Machine-learning estimates for materials that may not exist (not first-principles results)

Within ML-r2SCAN+rVV10, amorphous Ta56Sr20Hf20Lu4 oxide (remark: a learned potential made the glass) is found to have a density of 7.6 g/cm³.

amorphous La58Nb22Al20 oxide was studied in ML-r2SCAN+rVV10 (remark: a learned potential made the glass), where its density equals 5.5 g/cm³.

amorphous Ca33Zn32Al23Ga12 oxide was studied in ML-r2SCAN+rVV10 (remark: a learned potential made the glass), where its density equals 3.9 g/cm³.

Within ML-r2SCAN meta-GGA, amorphous Y-Ta-Ge alloy (15 at.% Ta and 14 at.% Ge, balance Y) (remark: a learned potential made the glass) is found to have a density of 5.9 g/cm³.

Within ML-r2SCAN+rVV10, amorphous lanthanum tungsten oxide (La0.77W0.23O1.845) (remark: a learned potential made the glass) is found to have a density of 6.5 g/cm³.

amorphous hafnium zirconium aluminum yttrium oxide (Zr/(Hf+Zr+Al+Y) = 0.14, Al/(Hf+Zr+Al+Y) = 0.07, Y/(Hf+Zr+Al+Y) = 0.06) was studied in ML-r2SCAN+rVV10 (remark: a learned potential made the glass), where its density equals 8.4 g/cm³.

a-SiBON (25.2 at.% Si, 11.3 at.% B, 55.9 at.% O and 7.6 at.% N) was studied in ML-r2SCAN+rVV10 (remark: a learned potential made the glass), where its density equals 2.2 g/cm³.

amorphous barium germanium titanium silicon oxide (Ge/(Ba+Ge+Ti+Si) = 0.28, Ti/(Ba+Ge+Ti+Si) = 0.23, Si/(Ba+Ge+Ti+Si) = 0.17) was studied in ML-r2SCAN+rVV10 (remark: a learned potential made the glass), where its density equals 4.3 g/cm³.

amorphous Si73Fe27 oxide was studied in ML-r2SCAN+rVV10 (remark: a learned potential made the glass), where its density equals 2.7 g/cm³.

Within ML-r2SCAN+rVV10, amorphous silicon aluminum boron zinc oxide (Al/(Si+Al+B+Zn) = 0.24, B/(Si+Al+B+Zn) = 0.13, Zn/(Si+Al+B+Zn) = 0.05) (remark: a learned potential made the glass) is found to have a density of 2.4 g/cm³.

Within ML-r2SCAN+rVV10, a-Si-Se-As (34 at.% Se and 30 at.% As, balance Si) (remark: a learned potential made the glass) is found to have a density of 3.6 g/cm³.

amorphous Hf-B-Ta alloy (27 at.% B and 5 at.% Ta, balance Hf) was studied in ML-r2SCAN meta-GGA (remark: a learned potential made the glass), where its density equals 13.0 g/cm³.

Within ML-r2SCAN+rVV10, amorphous W61La39 oxide (remark: a learned potential made the glass) is found to have a density of 6.2 g/cm³.

Within ML-r2SCAN+rVV10, a-LaWON (27.1 at.% La, 12.2 at.% W, 27.9 at.% O and 32.8 at.% N) (remark: a learned potential made the glass) is found to have a density of 6.9 g/cm³.

amorphous Cr56Al33Nb11 oxide was studied in ML-r2SCAN+rVV10 (remark: a learned potential made the glass), where its density equals 3.8 g/cm³.

amorphous Ge7Te56Se37 was studied in ML-r2SCAN+rVV10 (remark: a learned potential made the glass), where its density equals 5.2 g/cm³.

a-B-Ni-Ca (37 at.% Ni and 13 at.% Ca, balance B) was studied in ML-r2SCAN meta-GGA (remark: a learned potential made the glass), where its density equals 5.2 g/cm³.

amorphous Hf55Pd32Si13 oxide was studied in ML-r2SCAN+rVV10 (remark: a learned potential made the glass), where its density equals 7.6 g/cm³.

Within ML-r2SCAN+rVV10, a-AlHfSiON (25.8 at.% Al, 8.9 at.% Hf, 5.6 at.% Si, 43.6 at.% O and 16.1 at.% N) (remark: a learned potential made the glass) is found to have a density of 4.9 g/cm³.

a-Te-S-As (42 at.% S and 5 at.% As, balance Te) was studied in ML-r2SCAN+rVV10 (remark: a learned potential made the glass), where its density equals 4.5 g/cm³.

Within ML-r2SCAN+rVV10, amorphous silicon magnesium lanthanum oxide (Mg/(Si+Mg+La) = 0.33, La/(Si+Mg+La) = 0.19) (remark: a learned potential made the glass) is found to have a density of 3.6 g/cm³.

amorphous Ni57Ta39W4 was studied in ML-r2SCAN meta-GGA (remark: a learned potential made the glass), where its density equals 13.6 g/cm³.

Within ML-r2SCAN meta-GGA, amorphous Ni-Zr-Al alloy (26 at.% Zr and 10 at.% Al, balance Ni) (remark: a learned potential made the glass) is found to have a density of 7.7 g/cm³.

a-Te-Ge-Se (25 at.% Ge and 17 at.% Se, balance Te) was studied in ML-r2SCAN+rVV10 (remark: a learned potential made the glass), where its density equals 5.1 g/cm³.

Within ML-r2SCAN+rVV10, amorphous hafnium yttrium niobium oxide (Y/(Hf+Y+Nb) = 0.38, Nb/(Hf+Y+Nb) = 0.23) (remark: a learned potential made the glass) is found to have a density of 6.8 g/cm³.

Within ML-r2SCAN+rVV10, a-SiAlScON (17.3 at.% Si, 16.5 at.% Al, 8.5 at.% Sc, 28.8 at.% O and 28.8 at.% N) (remark: a learned potential made the glass) is found to have a density of 3.1 g/cm³.

Within ML-r2SCAN+rVV10, amorphous Zr73Hf11Mg9Ta7 oxide (remark: a learned potential made the glass) is found to have a density of 6.1 g/cm³.

a-SiZrON (33.5 at.% Si, 4.1 at.% Zr, 36.8 at.% O and 25.6 at.% N) was studied in ML-r2SCAN+rVV10 (remark: a learned potential made the glass), where its density equals 3.0 g/cm³.

Within ML-r2SCAN meta-GGA, amorphous Ta-B-Nb-Al alloy (36 at.% B, 7 at.% Nb and 5 at.% Al, balance Ta) (remark: a learned potential made the glass) is found to have a density of 12.8 g/cm³.

Within ML-r2SCAN meta-GGA, amorphous Fe-Zr-Co-Mo alloy (33 at.% Zr, 12 at.% Co and 8 at.% Mo, balance Fe) (remark: a learned potential made the glass) is found to have a density of 7.6 g/cm³.

a-Se-Y-S (20 at.% Y and 16 at.% S, balance Se) was studied in ML-r2SCAN+rVV10 (remark: a learned potential made the glass), where its density equals 4.5 g/cm³.

amorphous Ti46La38Al16 oxide was studied in ML-r2SCAN+rVV10 (remark: a learned potential made the glass), where its density equals 4.9 g/cm³.